ML-r2SCAN+rVV10 with HSE06 band edges predicts that Fd-3m MgAl2O4(100) on Fm-3m NaBr(100) has a valence band offset (film relative to the substrate) of -0.9 eV.

ML-hybrid DFT (HSE06) predicts that the (10-11) BaS2O6F2 surface (P-3m1) (from the bulk band edges) has an ionization potential (IP) of 9.0 eV.

ML-r2SCAN+rVV10 with HSE06 band edges predicts that an Aea2 Si2CN4 (100)/Pm-3m BaSnO3 (110) junction, coincidence cell 2 has a valence band offset (film relative to the substrate) of 1.2 eV.

ML-r2SCAN+rVV10 predicts that La8As3PSe4 (R-3m) has an estimated band gap of 0.0 eV.

an ML model of a learned potential gives glassy SiO2-TiO2-Y2O3 (molar ratio 55.2:40.6:4.2) a density of 3.0 g/cm^3.

ML-r2SCAN+rVV10 on a learned potential's paths gives C vacancy (V_C) diffusion in C12H17N3O2S (Pc) (ion charge: 2, path: the easiest) a migration energy barrier of 1.0 eV.

ML-DFT (r2SCAN) predicts that the (01-18) surface of Zr4SiC3 (R-3m) has a vacuum work function of 3.5 eV.

ML-r2SCAN+U+rVV10 gives CaMnCl4 (I4_1/a) a conduction-band effective mass of 5 m_0.

ML-r2SCAN+rVV10 gives Immm LiC (101) on top of Ibam V6Si5 (010) (remark: this method failed a lab check) an ideal work of separation (W_sep) of 1.6 J m-2.

ML-DFT (r2SCAN) predicts that the (21-30) LuAl3C3 surface (P6_3/mmc) has a surface energy γ of 2.2 J m-2.

ML-hybrid DFT (HSE06) predicts that the (10-14) Ca2Mg2As2Se surface (R-3m) (from the bulk band edges) has an ionization potential (IP) of 4.4 eV.

ML-r2SCAN+U and HSE06 predicts that K2Co(SeO4)2 (P2_1/c) has an ε∞ of 2.6.